At the ML-r2SCAN+rVV10 level, a V$_\text{Te}^{×}$ center in hexagonal NaNbMo$_3$Te$_6$S$_2$ (space group P6$_3$/mmc) (under tellurium-rich conditions) shows a ΔE$_f$ of 2.49 eV.
According to ML-r2SCAN+rVV10 with HSE06 band edges, a Ca$_\text{Y}$ center in hexagonal Y$_3$AsTe$_3$ (space group P6$_3$/m) (growth conditions most conducive to defect formation) (remark: further charges may be stable) has a formation energy ΔE$_f$ with the Fermi level at the center of the bandgap of 0.68 eV.
According to ML-r2SCAN+rVV10, the (110) surface plane of monoclinic SrLaAlS$_4$ (space group P2$_1$/m) has an ionisation energy of 6.10 eV.
According to ML-r2SCAN+rVV10, the arsenic telluride (100) (C2/m)/lanthanum oxyfluoride (101) (P4/nmm) interface (remark: this method failed a lab check) has a separation work of 0.30 J/m².
According to ML-r2SCAN, the (100) surface plane of orthorhombic Pb$_3$IrH$_4$O$_4$ (space group Amm2) has a workfunction of 3.88 eV.
At the ML-r2SCAN level, the (101) surface of YWN2 (space group Pnma) shows an E$_{surf}$ of 2.01 J/m².
According to ML-r2SCAN+rVV10, a-Si$_{0.57}$Ca$_{0.43}$O$_{0.69}$N$_{0.59}$ (remark: a learned potential made the glass) has a formation energy E$_f$ of -2.30 eV atom⁻¹.
According to ML-r2SCAN+U+rVV10, Li2FeCl4 (space group Cmmm) has a hole effective mass m$_h$* of 8.7 m_0.
According to ML-r2SCAN, the (20$\bar{1}$) surface plane of monoclinic K$_2$HfTe$_3$O$_{12}$ (space group P2$_1$) has an ionisation energy of 5.78 eV.
According to ML-r2SCAN+rVV10, the copper(111)/niobium disilicide (0001) (C40 type) interface (remark: this method failed a lab check) has an ideal work of separation (W$_{sep}$) of 3.49 J/m².
According to ML-r2SCAN, hexagonal Sc$_{11}$VIr$_7$B$_{16}$ (space group P6/mmm) has a K$_0$ of 199 GPa.
According to ML-r2SCAN, orthorhombic Y$_8$As$_2$Se$_2$O$_3$ (space group Cmmm) has a ρ(300 K) of 82 μΩ-cm.
According to ML-r2SCAN, cubic Mg$_2$Ir$_6$B (space group Fm$\bar{3}$m) has a K$_0$ of 252 GPa.
At the ML-HSE06 level, orthorhombic BiCdZnO$_2$(PO$_4$) (space group Pnma) shows an estimated energy gap of 4.38 eV.
At the ML-r2SCAN level, a-SiO$_2$–Al$_2$O$_3$–MgO (85.4 mol% SiO$_2$, 8.1 mol% Al$_2$O$_3$, 6.5 mol% MgO) (remark: a learned potential made the glass) shows an energy of formation of -2.94 eV atom⁻¹.
At the ML-r2SCAN+rVV10 level, trigonal Lu$_8$C$_{12}$N$_2$(N$_2$)$_7$(CN$_2$)$_{12}$ (space group P3) shows an E$_{form}$ of -0.46 eV atom⁻¹.